Values estimated by a neural network for possibly hypothetical materials (not calculations)

Calculations on amorphous As54Si7Se26Te13 with ML-r2SCAN (remark: a learned potential made the glass) yield a low-frequency dielectric constant of 13.

Calculations on a-SiC (atomic ratio Si:C = 26:74, ρ = 2.457 g/cm³) with ML-r2SCAN (remark: a learned potential made the glass) yield a low-frequency dielectric constant of 14.

With ML-r2SCAN, we obtain for amorphous tantalum titanium oxide (Ti/(Ta+Ti) = 0.11) (remark: a learned potential made the glass) a low-frequency dielectric constant of 20.

With ML-r2SCAN, we obtain for a-SiZrAlOx (Si:Zr:Al = 70:21:9) (remark: a learned potential made the glass) a low-frequency dielectric constant of 6.0.